Machine-learning estimates, not calculations

## polar orthorhombic hafnium(IV) oxide [Pca2_1], nearest-neighbor Co_i–Ti_Hf pair
ML-predicted HSE06 results
remark: shallow levels aren't counted
E(0/1+) - E_VBM: 3.48 eV

## rutile germanium(IV) oxide [P4_2/mnm], nearest-neighbor Mn_i–Al_Ge pair
ML-estimated HSE06 results
remark: shallow levels aren't counted
E(0/1+) - E_VBM: 2.94 eV

## β-Ga2O3 [C2/m], Ge on Ga's site next to W on Ga's site
ML-estimated HSE06 results
remark: shallow levels aren't counted
E(1+/2+) - E_VBM: 3.22 eV

## 3C-carborundum [F-43m], nearest-neighbor Cr_i–Mg_C pair
ML-HSE06 results
remark: shallow levels aren't counted
E(0/1+) - E_VBM: 1.25 eV

## alpha-quartz SiO2 [P3221], Ag on Si's site next to Ga on Si's site
surrogate HSE06 results
remark: shallow levels aren't counted
E(4−/3−) - E_VBM: 5.18 eV

## monoclinic ZrO2 [P21/c], Sc on Zr's site next to interstitial N
ML-predicted HSE06 results
remark: shallow levels aren't counted
E(1+/2+) - E_VBM: 1.39 eV

## c-elemental silicon, nearest-neighbor N_i–F_Si pair
ML-estimated HSE06 results
remark: shallow levels aren't counted
E(1+/2+) - E_VBM: 0.25 eV

## rutile TiO2 [P42/mnm], As on Ti's site next to C on O's site
estimated HSE06 results
remark: shallow levels aren't counted
E(1−/3+) - E_VBM: 2.64 eV

## monoclinic ordered Hf0.5Zr0.5O2 [Pc], nearest-neighbor Fe_Zr–Cd_Hf pair, alloy in an ordered configuration
ML-estimated HSE06 results
remark: shallow levels aren't counted
E(0/1+) - E_VBM: 0.71 eV

## ceria (ceric oxide), nearest-neighbor Be_i–Te_O pair
ML-HSE06 results
remark: shallow levels aren't counted
E(2+/4+) - E_VBM: 1.2 eV

## cubic carbon [Fd-3m], nearest-neighbor Li_i–K_i pair
ML-predicted HSE06 results
remark: shallow levels aren't counted
E(0/1+) - E_VBM: 3.44 eV

## β-trisilicon tetranitride, nearest-neighbor Ta_Si–P_Si pair
surrogate HSE06 results
remark: shallow levels aren't counted
E(4−/3−) - E_VBM: 5.45 eV

## bixbyite yttrium sesquioxide, nearest-neighbor Zn_Y–Mg_Y pair
surrogate HSE06 results
remark: shallow levels aren't counted
E(4−/2−) - E_VBM: 5.57 eV

## InGaZnO4 [P2/m], vacancy of Ga next to interstitial vanadium (V, which isn't a vacancy), an ordered alloy
ML-estimated HSE06 results
remark: shallow levels aren't counted
E(0/1+) - E_VBM: 1.54 eV